Machine-learning estimates, not calculations

Calculations on Pnma TiSi(001) on Fm-3m NiSi2(111) with ML-predicted r²SCAN+rVV10 yield a work of separation of 2.78 J/m².

With ML-predicted r²SCAN+rVV10, we obtain for trigonal SrSb2O6 (10-11) on top of cubic Bi12SiO20 (110) a work of separation of 0.51 J/m².

Calculations on Pm-3m ScRh3(100) on Pnma CsPbBr3(010) with ML-predicted r²SCAN+rVV10 (remark: this method failed a lab check: work of separation) yield a work of separation of 1.41 J/m².

With ML-predicted r²SCAN+rVV10, we obtain for monoclinic HfTe3 (001) on top of cubic Pd (111) a work of separation of 1.86 J/m².